# Learned estimates of DFT results for known or invented materials (not simulated directly)

When a Sn (101) contact to monolayer BiOBr is calculated with ML-r²SCAN+rVV10 with HSE06 band edges (remark: this method failed a lab check), the electron barrier is -0.35 eV.

When a Bi (01-12) contact to monolayer ZrS<sub>3</sub> is calculated with ML-r²SCAN+rVV10 with HSE06 band edges (remark: this method failed a lab check), the electron barrier is 0.11 eV.

We ran ML-r²SCAN+rVV10 with HSE06 band edges on a Td-MoTe<sub>2</sub> contact to monolayer MoSi<sub>2</sub>N<sub>4</sub> (remark: this method failed a lab check) and found that its electron barrier is 1.03 eV.

When monolayer Bi2Te3 on HfSiS is calculated with ML-r²SCAN+rVV10 with HSE06 band edges (remark: this method failed a lab check), the electron barrier is -0.31 eV.

We ran ML-r²SCAN+rVV10 with HSE06 band edges on a Zr (0001) contact to monolayer antimonene (remark: this method failed a lab check) and found that its electron barrier is 0.86 eV.

When a Pd (111) contact to monolayer MoS<sub>2</sub> is calculated with ML-r²SCAN+rVV10 with HSE06 band edges (remark: this method failed a lab check), the electron barrier is 0.93 eV.

We ran ML-r²SCAN+rVV10 with HSE06 band edges on a Ta<sub>2</sub>Se contact to monolayer ZrS<sub>3</sub> (remark: this method failed a lab check) and found that its electron barrier is 0.09 eV.

When a MoSi<sub>2</sub> (110) contact to monolayer MoTe<sub>2</sub> is calculated with ML-r²SCAN+rVV10 with HSE06 band edges (remark: this method failed a lab check), the electron barrier is 0.51 eV.